Machine-learning estimates, not calculations

When a FeCo (110)/RuIn3 (101) stack is calculated with ML-predicted r²SCAN+rVV10 (remark: this method failed a lab check: work of separation), the work of separation is 2.6 J/m². We ran ML-predicted r²SCAN+rVV10 on a Pd13Te3 (100)/ScAl3 (100) stack and found that its work of separation is 4.3 J/m². We ran ML-predicted r²SCAN+rVV10 on a Nd (0001)/BaS (100) stack (remark: this method failed a lab check: work of separation) and found that its work of separation is 0.8 J/m². We ran ML-predicted r²SCAN+rVV10 on a ThRh3 (100)/BaMoO3 (111) stack and found that its work of separation is 4.1 J/m². When a PbSe (100)/KI (100) stack is calculated with ML-predicted r²SCAN+rVV10, the work of separation is 0.2 J/m². When the In2O3 (0001) (corundum type)/Zn (0001) interface is calculated with ML-predicted r²SCAN+rVV10 (remark: this method failed a lab check: a work of adhesion's change between two substrates), the work of separation is 1.3 J/m². We ran ML-predicted r²SCAN+rVV10 on a cubic CdS (100)/CsPbCl3 (100) stack and found that its work of separation is 0.7 J/m². When I4/mmm MoSi2(001) on Pm-3m NbIr3(100) is calculated with ML-predicted r²SCAN+rVV10, the work of separation is 5.3 J/m². When the TiO2-ended cubic perovskite-structured BaTiO3 (001)/Ta (110) interface is calculated with ML-predicted r²SCAN+rVV10 (remark: this method failed a lab check: a work of adhesion's change between two substrates), the work of separation is 3.1 J/m². When a CoSi (111)/Ar (111) stack is calculated with ML-predicted r²SCAN+rVV10 (remark: this method failed a lab check: work of separation), the work of separation is 0.2 J/m². When an AlB2-type YSi2 (10-11)/Sn (100) stack is calculated with ML-predicted r²SCAN+rVV10, the work of separation is 1.2 J/m². We ran ML-predicted r²SCAN+rVV10 on a Ti3AlN (110)/TaN (10-10) (P-62m) stack and found that its work of separation is 5.6 J/m². When Cmcm ZrTe5(010) on Fm-3m ScSe(100) is calculated with ML-predicted r²SCAN+rVV10, the work of separation is 0.6 J/m². When a NbIr (110)/ZrPtGe (100) stack is calculated with ML-predicted r²SCAN+rVV10, the work of separation is 4.4 J/m². We ran ML-predicted r²SCAN+rVV10 on a NbAs (101)/FeAs2 (001) stack (remark: this method failed a lab check: work of separation) and found that its work of separation is 2.7 J/m². When a Nb3Te4 (10-10)/Lu (10-10) stack is calculated with ML-predicted r²SCAN+rVV10, the work of separation is 2.2 J/m². When Fm-3m Co2FeSi(111) on Pmmn Cu3Al(100) is calculated with ML-predicted r²SCAN+rVV10, the work of separation is 3.6 J/m². When a Nb5Te4 (110)/Cu3Sn (100) stack is calculated with ML-predicted r²SCAN+rVV10, the work of separation is 1.1 J/m². When a CuTe (001)/tetragonal MoO2 (101) stack is calculated with ML-predicted r²SCAN+rVV10, the work of separation is 0.6 J/m². We ran ML-predicted r²SCAN+rVV10 on a bcc W (110)/CaGa2As2 (10-14) stack (remark: this method failed a lab check: work of separation) and found that its work of separation is 2.1 J/m². When a ZrH2 (101)/SrO (100) stack is calculated with ML-predicted r²SCAN+rVV10 (remark: this method failed a lab check: work of separation), the work of separation is 0.5 J/m². We ran ML-predicted r²SCAN+rVV10 on P63/mmc Ru(10-11) on P-3m1 Ta2C(0001) and found that its work of separation is 6.2 J/m². When Amm2 BaTiO3(100) on Pa-3 MgSe2(100) is calculated with ML-predicted r²SCAN+rVV10, the work of separation is 0.6 J/m². When a ZrC (100)/Cu2ZnSnS4 (001) stack is calculated with ML-predicted r²SCAN+rVV10 (remark: this method failed a lab check: work of separation), the work of separation is 1.4 J/m². When an Al (111)/Sc2C (0001) stack is calculated with ML-predicted r²SCAN+rVV10, the work of separation is 2.6 J/m². We ran ML-predicted r²SCAN+rVV10 on P4/mmm MnIr(112) on P4/nmm SnO(001) (remark: this method failed a lab check: work of separation) and found that its work of separation is 1.5 J/m². When Fd-3m ScNi2(100) on I41md NbAs(001) is calculated with ML-predicted r²SCAN+rVV10, the work of separation is 4.5 J/m². When a TbTe (100)/Ti2AlN (0001) stack is calculated with ML-predicted r²SCAN+rVV10, the work of separation is 2.3 J/m². When an YB4 (001)/BaO2 (110) stack is calculated with ML-predicted r²SCAN+rVV10 (remark: this method failed a lab check: work of separation), the work of separation is 2.2 J/m². When a Na2PtO2 (011)/InN (0001)A stack is calculated with ML-predicted r²SCAN+rVV10, the work of separation is 1.3 J/m². When a TiB2 (0001)/Pd7Se4 (110) stack is calculated with ML-predicted r²SCAN+rVV10, the work of separation is 4.5 J/m². We ran ML-predicted r²SCAN+rVV10 on P63/mmc NiAs(10-10) on F-43m GaSb(110) (remark: this method failed a lab check: work of separation) and found that its work of separation is 0.8 J/m².